Estimates, from a fitted model

Columns: ML-estimated mean atomic volume [Å³]; ML-estimated bulk modulus K [gigapascals]
BaSb2O4: 19.7, 28
CeP2ClO9: 15.2, 31
IrK3Cl6O12: 17.8, 16
HgCuSe2: 24, 58
CuC4IBrN2O3 (space group No. 64): 19.0, 12
W3Cd2Na2O12: 13.8, 65
Zn3V4Ba2O15: 14.0, 55
RbPH3ClO3: 15.3, 16
Ti2K5BSF14: 16.2, 27
IrY2RbO6: 14.2, 110
NiCoAs: 12.1, 160
Fe3BO: 9.6, 180
Rh4Co3 (space group No. 230): 12.9, 230
MnC4O2N8Li4: 12.1, 37
La6O33W8: 14.7, 67
Cu3SmB2: 12.7, 130
Co3K2H6Se3O16: 11.9, 38
PH6SO8: 9.8, 23
HInNaO5P: 11.2, 71
K3H7Ru: 14.9, 20
Ti2AlCo2Sb (space group I-42d): 16.0, 140
GeH12N6Se2Cl2: 11.4, 16
FeH5NOF4 (space group No. 2): 9.2, 29
YbSeBr7 (space group No. 1): 34, 11
Hf2SN2: 14.2, 180
InKPO4F: 14.0, 57
Mg2MnV2O8: 11.9, 100
In3B2: 17.0, 80
Cu4B2ON4: 10.7, 110
Cs4Cd0.4Hg0.6HSe4O0.5: 35, 16
AlYbBaSiO6: 12.5, 130
Tb0.25Hf0.75Ge2Ru2: 16.2, 180